Task: estimate the ML-r2SCAN+rVV10 with HSE06 band edges result for I4/mmm In(001) on P212121 Ag2SiO3(001) (remark: this method failed a lab check).
Answer: electron barrier 0.4 eV